At the ML-r2SCAN+rVV10 with HSE06 band edges level, P42/mnm RuO2(101) on Fm-3m Mg2Sn(110), fit 2 (remark: this method failed a lab check) shows a Schottky barrier height for electrons of 0.18 eV.